Surrogate-model predictions

ML-estimated HSE06 gives the nearest-neighbour configuration of one Ca atom in place of a host Si atom and Al substituting for Si in β-Si3N4 [P63/m] (remark: shallow levels aren't counted) a E(0/-1) − E_VBM of 1.07 eV.

ML-predicted HSE06 gives a nearest-neighbor pair of a Ti atom occupying a C site and B replacing a C atom in C [Fd-3m] a binding energy for B_C(-1) + Ti_C(+1) → B_C–Ti_C(0) of 1.68 eV.

surrogate HSE06 predicts that Bi in place of one C atom next to a C_Si substitution in 4H-SiC (remark: shallow levels aren't counted) has a transition level above valence band (+1/0) of 2.35 eV.

surrogate HSE06 gives interstitial vanadium diffusion in cadmium telluride (charge state +2) a migration barrier of 1.02 eV.

ML-predicted HSE06 predicts that C on O's site next to Ta on Be's site in wurtzite BeO [P63mc] has a pair binding energy (C_O(0) + Ta_Be(+2) → C_O–Ta_Be(+2)) of 3.51 eV.

ML-estimated HSE06 gives the Ba_Zr-Cl_O pair in monoclinic ZrO2 a charge-conserving binding energy for Ba_Zr(-2) + Cl_O(0) → Ba_Zr–Cl_O(-2) of 0.89 eV.

ML-predicted HSE06 gives a complex of a N vacancy and a K_i interstitial in wurtzite AlN [P63mc] (remark: shallow levels aren't counted) a +1/0 thermodynamic level (from VBM) of 3.68 eV.

ML-estimated HSE06 gives the B_Hf-Sn_Hf pair in monoclinic HfO2 a binding energy (positive if they attract) (Fermi level at the host's own trapped hole's level) of 0.35 eV.

ML-estimated HSE06 predicts that the Ni interstitial with interstitial Na as its nearest neighbour in zinc-blende InP [F-43m] has a binding energy (positive if they attract) (Na_i(+1) + Ni_i(0) → Na_i–Ni_i(+1)) of 0.12 eV.

ML-estimated HSE06 predicts that the Zn-on-Si substitution directly beside Mn at an interstitial site in silicon has a binding energy of the +1 complex of 2.03 eV.

estimated HSE06 predicts that a complex of P replacing a Zr atom and an extra, interstitial Be atom in HfZrO4 [Pc] (an ordered alloy) has a pair binding energy (P_Zr(-3) + Be_i(0) → P_Zr–Be_i(-3)) of 1.93 eV.

ML-HSE06 predicts that a single Li interstitial next to substitutional Be on the Ti site in anatase TiO2 has a binding energy (positive if they attract) (Be_Ti(-2) + Li_i(+1) → Be_Ti–Li_i(-1)) of 0.78 eV.